The (011) surface of MnS in Ibam was studied in ML-DFT-r2SCAN, where its ionisation energy equals 5.70 eV.
Within ML-DFT-r2SCAN, a Mo2SnO8(0001) slab in P-31c, no. 163 is found to have an ionisation energy of 9.44 eV.
Within ML-r²SCAN+rVV10, the (102) surface of C13H18N2O in P21 is found to have an ionisation energy of 5.14 eV.
The (110) surface of Mg4ZnS5 in I4/m was studied in ML-r²SCAN+rVV10, where its ionisation energy equals 5.68 eV.